{"formula": "tetragonal SrAgAs", "sg": "I41md, No. 109", "xc": "ML-r2SCAN+rVV10 shifted to the HSE06 gap", "index of refraction at 589 nm": 4.09}
{"formula": "monoclinic Rb2Bi2PaS6", "sg": "C2/m, No. 12", "xc": "ML-r2SCAN+rVV10 shifted to the HSE06 gap", "index of refraction at 589 nm": 2.48}
{"formula": "tetragonal Sr3WTe5", "sg": "I-4, No. 82", "xc": "ML-r2SCAN shifted to the HSE06 gap", "index of refraction at 589 nm": 3.12}
{"formula": "orthorhombic RbScUSe5", "sg": "Cmcm, No. 63", "xc": "ML-r2SCAN+rVV10 shifted to the HSE06 gap", "index of refraction at 589 nm": 2.79}
{"formula": "monoclinic KNbSe6", "sg": "Cc, No. 9", "xc": "ML-r2SCAN shifted to the HSE06 gap", "index of refraction at 589 nm": 3.32}
{"formula": "monoclinic C7H14TlGaO2S2", "sg": "P21, No. 4", "xc": "ML-r2SCAN+rVV10 shifted to the HSE06 gap", "index of refraction at 589 nm": 1.87}
{"formula": "hexagonal Cs2Ba3NaBiAs14", "sg": "P63/mmc, No. 194", "xc": "ML-r2SCAN+rVV10 shifted to the HSE06 gap", "index of refraction at 589 nm": 3.59}
{"formula": "monoclinic CrPaCl6", "sg": "C2/m, No. 12", "xc": "ML-r2SCAN+U shifted to the HSE06 gap", "index of refraction at 589 nm": 1.89}
{"formula": "K2Pd(NO3)4", "sg": "P21/c", "xc": "ML-r2SCAN+U shifted to the HSE06 gap", "index of refraction at 589 nm": 1.71}
{"formula": "monoclinic K3Ac2BiS6", "sg": "C2/m, No. 12", "xc": "ML-r2SCAN shifted to the HSE06 gap with spin–orbit coupling", "index of refraction at 589 nm": 2.49}
{"formula": "AgNbAs2O8", "sg": "C2/m", "xc": "ML-r2SCAN+rVV10 shifted to the HSE06 gap", "index of refraction at 589 nm": 1.94}
{"formula": "monoclinic C36H38Ru4O2", "sg": "C2, No. 5", "xc": "ML-r2SCAN+rVV10 shifted to the HSE06 gap", "index of refraction at 589 nm": 2.01}